{"formula": "La₈CoIn₂", "sg": "C2/m", "case": "(106̄) surface plane", "xc": "ML-RPBE", "adsorption energy of H by RPBE [eV]": -0.79}
{"formula": "SrCa₅Ge₃N₈", "sg": "P2₁2₁2₁", "case": "(011) surface plane", "xc": "ML-r²SCAN+U", "ionization energy [eV]": 3.28}
{"formula": "ZnBe₄S₅", "sg": "P2₁", "xc": "ML-r²SCAN+rVV10", "mean lattice thermal conductivity with one isotope of each element at 300 K by the Boltzmann equation in r2SCAN [W/(m K)]": 27.2}
{"formula": "melt-quenched amorphous Te₀.₅₁Se₀.₂₁Sb₀.₂Ge₀.₀₈", "xc": "an ML model of a learned potential", "density [g/cm³]": 5.48}
{"formula": "film of Ga₇Te₁₀ (011̄2) (R32) on Sr₂Ta₂O₇ (010) (Cmcm)", "xc": "ML-r²SCAN+rVV10 with HSE06 band edges", "valence offset (film less substrate) [eV]": 3.02}
{"formula": "Mn₄Co₄Pt", "sg": "P3̄m1", "case": "(101̄2) surface plane", "xc": "ML-r2SCAN meta-GGA", "work function [eV]": 4.09}
{"formula": "K₃AgSe₃S₂₃", "sg": "Pmc2₁", "xc": "ML-r2SCAN meta-GGA", "static permittivity": 6.6}
{"formula": "InPb₂SbSe₅", "sg": "Pna2₁", "xc": "ML-r²SCAN+rVV10", "mean electron mass [m_e]": 0.39}
{"formula": "Ho₂Nb₅InNi₂Sn", "sg": "R3̄m", "case": "(101̄) surface plane", "xc": "ML-r2SCAN meta-GGA", "adsorption energy of Cl by r2SCAN [eV]": -2.92}
{"formula": "amorphous As26Se40Te34", "xc": "ML-r²SCAN+rVV10", "remark": "a learned potential made the glass", "Young's modulus [GPa]": 16.4}
{"formula": "film of Bi₂O₂Se (112) (I4/mmm) on Ag₂O (100) (Pn3̄m)", "xc": "ML-r²SCAN+rVV10 with HSE06 band edges", "valence offset (film less substrate) [eV]": 0.06}
{"formula": "Al₀.₅₆₂₅Ga₀.₄₃₇₅As₀.₄₃₇₅Sb₀.₅₆₂₅/Al₀.₄₃₇₅Ga₀.₅₆₂₅As₀.₄₃₇₅Sb₀.₅₆₂₅ interface, coherently strained to (001)-oriented GaAs", "xc": "ML-HSE06 + spin-orbit coupling", "remark": "this method failed a lab check", "hole barrier from the first layer into the second [eV]": -0.06}
{"formula": "FrTlLi2Cl4", "sg": "I222", "xc": "ML-HSEsol", "electronic permittivity": 2.91}
{"formula": "melt-quenched amorphous Se₀.₃₈Si₀.₂₃Te₀.₂₁Ge₀.₁₈", "xc": "ML-r2SCAN meta-GGA", "remark": "a learned potential made the glass", "static dielectric constant": 10.4}
{"formula": "ZnCdTe (Zn content 68.75%)/InAs interface, coherently strained to (001)-oriented InP", "xc": "ML-HSE06 + spin-orbit coupling", "remark": "this method failed a lab check", "electron barrier from the first layer into the second [eV]": -1.36}
{"formula": "Pr3InN", "sg": "Pm-3m", "xc": "ML-r²SCAN+rVV10", "shear modulus [GPa]": 55}
{"formula": "Ge", "sg": "P63/mmc", "case": "dilute Ag solute", "xc": "ML-r²SCAN+rVV10", "heat of solution from its element [eV]": 1.63}
{"formula": "Ba₃VZn₉Ir₂", "sg": "Cmme", "xc": "ML-r2SCAN meta-GGA", "predicted band gap [eV]": 0.00}
{"formula": "Cu₂GaGe", "sg": "P2₁", "xc": "ML-r2SCAN meta-GGA", "predicted band gap [eV]": 0.00}
{"formula": "SbTa₂Hf₂", "sg": "C2/m", "xc": "ML-r2SCAN meta-GGA", "shear modulus [GPa]": 57}
{"formula": "melt-quenched amorphous H₀.₅₂Cu₀.₂₂Al₀.₁₈O₀.₀₈ (2.289 g/cc)", "xc": "ML-r²SCAN+rVV10", "remark": "a learned potential made the glass", "formation energy [eV/atom]": -0.37}
{"formula": "crystalline Zr3NbC4 on amorphous Al2O3", "xc": "ML-r2SCAN meta-GGA", "remark": "a learned potential made the glass", "unrelaxed work of separation [J/m²]": 1.38}
{"formula": "La₅Ta₂O₁₂", "sg": "C2/m", "case": "La diffusion via vacancies, ion charge: 3, path: the easiest", "xc": "ML-r²SCAN on a learned potential's paths", "migration barrier [eV]": 2.58}
{"formula": "AlSb/AlGaSb (Al content 37.5%) interface, coherently strained to (001)-oriented GaSb", "xc": "ML-HSE06 + spin-orbit coupling", "remark": "this method failed a lab check", "electron barrier from the first layer into the second [eV]": -0.11}
{"formula": "YRhS3", "sg": "Pnma", "case": "(001) surface, from the bulk band edges", "xc": "ML-HSE06 hybrid DFT", "ionization energy [eV]": 6.18}
{"formula": "Ag3TaS4", "sg": "P-43m", "case": "interstitial H", "xc": "ML-r²SCAN+rVV10 with HSE06 band edges", "remark": "further charges may be stable", "transition level above valence band (+1/0) [eV]": 1.23}
{"formula": "YPS4", "sg": "P21/c", "xc": "ML-r²SCAN+rVV10", "hole mass [m_e]": 1.78}
{"formula": "Sr₆Mg₂₃Si", "sg": "Fm3̄m", "xc": "ML-r2SCAN meta-GGA", "bulk modulus [GPa]": 30.8}
{"formula": "melt-quenched amorphous P₀.₃₅Se₀.₃Ga₀.₁₈Te₀.₁₇", "xc": "ML-r²SCAN+D3", "remark": "a learned potential made the glass", "formation energy [eV/atom]": -0.22}
{"formula": "crystalline Mo₃V/amorphous HfO₂", "xc": "ML-r2SCAN meta-GGA", "remark": "a learned potential made the glass; this method failed a lab check", "effective work function [eV]": 3.94}
{"formula": "MoIr3 on GaN(0001)", "xc": "ML-r2SCAN meta-GGA", "interface energy [J/m²]": 1.73}
{"formula": "Rb₄Ba₁₅Ga₄As₃", "sg": "P4/nmm", "xc": "ML-r²SCAN+rVV10", "plasma frequency [eV]": 1.06}